{"formula": "a-Sb0.53Ti0.18Ga0.16Ta0.13", "xc": "ML-r2SCAN+rVV10", "remark": "a learned potential made the glass", "formation energy relative to the pure elements [eV/atom]": -0.04}
{"formula": "a-W0.74N0.17Te0.09", "xc": "ML-r²SCAN", "remark": "a learned potential made the glass", "formation energy relative to the pure elements [eV/atom]": 0.27}
{"formula": "amorphous La62Si32Mo6 oxide", "xc": "ML-r2SCAN+rVV10", "remark": "a learned potential made the glass", "formation energy relative to the pure elements [eV/atom]": -3.47}
{"formula": "a-Sr0.78Si0.22Ox", "xc": "ML-r2SCAN+rVV10", "remark": "a learned potential made the glass", "formation energy relative to the pure elements [eV/atom]": -3.16}
{"formula": "amorphous Ti88Ge12 oxide", "xc": "ML-r2SCAN+rVV10", "remark": "a learned potential made the glass", "formation energy relative to the pure elements [eV/atom]": -3.10}
{"formula": "a-Bi0.84Sr0.16Ox", "xc": "ML-r2SCAN+rVV10", "remark": "a learned potential made the glass", "formation energy relative to the pure elements [eV/atom]": -1.49}
{"formula": "amorphous Sb42Ge24S16Te18", "xc": "ML-r2SCAN+rVV10", "remark": "a learned potential made the glass", "formation energy relative to the pure elements [eV/atom]": 0.03}
{"formula": "a-Al0.59Hf0.26Si0.15Ox", "xc": "ML-r2SCAN+rVV10", "remark": "a learned potential made the glass", "formation energy relative to the pure elements [eV/atom]": -3.31}
{"formula": "a-In0.94Sn0.04Zr0.02Ox", "xc": "ML-r2SCAN+rVV10", "remark": "a learned potential made the glass", "formation energy relative to the pure elements [eV/atom]": -1.82}
{"formula": "amorphous Fe68Y32 oxynitride with 8% N", "xc": "ML-r2SCAN+rVV10", "remark": "a learned potential made the glass", "formation energy relative to the pure elements [eV/atom]": -2.55}
{"formula": "a-Ta0.41Ge0.29Se0.24Ga0.06", "xc": "ML-r2SCAN+rVV10", "remark": "a learned potential made the glass", "formation energy relative to the pure elements [eV/atom]": -0.30}
{"formula": "amorphous Si65Ta18Fe17 oxide", "xc": "ML-r2SCAN+rVV10", "remark": "a learned potential made the glass", "formation energy relative to the pure elements [eV/atom]": -2.87}
{"formula": "a-Mg0.44Al0.34Zn0.22Ox", "xc": "ML-r2SCAN+rVV10", "remark": "a learned potential made the glass", "formation energy relative to the pure elements [eV/atom]": -2.74}
{"formula": "a-Al0.6Mg0.26Si0.14Ox", "xc": "ML-r2SCAN+rVV10", "remark": "a learned potential made the glass", "formation energy relative to the pure elements [eV/atom]": -3.12}
{"formula": "amorphous Co77W11Zr12", "xc": "ML-r²SCAN", "remark": "a learned potential made the glass", "formation energy relative to the pure elements [eV/atom]": 0.10}
{"formula": "a-Hf0.57Zn0.31Si0.12Ox", "xc": "ML-r2SCAN+rVV10", "remark": "a learned potential made the glass", "formation energy relative to the pure elements [eV/atom]": -3.12}
{"formula": "a-Zr0.41Ta0.33Ti0.26Ox", "xc": "ML-r2SCAN+rVV10", "remark": "a learned potential made the glass", "formation energy relative to the pure elements [eV/atom]": -3.35}
{"formula": "amorphous In62Sn26Ga12 oxide", "xc": "ML-r2SCAN+rVV10", "remark": "a learned potential made the glass", "formation energy relative to the pure elements [eV/atom]": -1.80}
{"formula": "a-Bi0.73Nb0.17Mg0.1Ox", "xc": "ML-r2SCAN+rVV10", "remark": "a learned potential made the glass", "formation energy relative to the pure elements [eV/atom]": -1.78}
{"formula": "a-Al0.76Zn0.12B0.08Ga0.04Ox", "xc": "ML-r2SCAN+rVV10", "remark": "a learned potential made the glass", "formation energy relative to the pure elements [eV/atom]": -2.95}
{"formula": "a-Ga0.51Zr0.25Si0.24Ox", "xc": "ML-r2SCAN+rVV10", "remark": "a learned potential made the glass", "formation energy relative to the pure elements [eV/atom]": -2.67}
{"formula": "glassy Si0.135C0.865:H (48 at.% H, 2.166 g/cc)", "xc": "ML-r2SCAN+rVV10", "remark": "a learned potential made the glass", "formation energy relative to the pure elements [eV/atom]": 0.15}
{"formula": "amorphous Ta78Hf16Nb6 oxide", "xc": "ML-r2SCAN+rVV10", "remark": "a learned potential made the glass", "formation energy relative to the pure elements [eV/atom]": -3.12}
{"formula": "Fe0.77B0.12Ti0.11 metallic glass", "xc": "ML-r²SCAN", "remark": "a learned potential made the glass", "formation energy relative to the pure elements [eV/atom]": 0.03}